# Approximate values from a learned model for possibly hypothetical materials

Crystal	Space group	System	Functional	Remark	Acceptor ionization energy (0/1−) [eV]
Cu2B2OS3	C2	Cu vacancy	ML-r2SCAN with HSE06 band edges	further charges may be stable	0.15
monoclinic Ra₃Al₂P₄	C2/c, no. 15	point defect Al(P)	ML-DFT-HSE06	further charges may be stable	1.04
orthorhombic YAl₄N₅	Cmc2₁, no. 36	point defect Li(N)	ML-r2SCAN with HSE06 band edges	further charges may be stable	3.45
K2Al2Se3S	C2	K vacancy	ML-r2SCAN with HSE06 band edges	further charges may be stable	0.74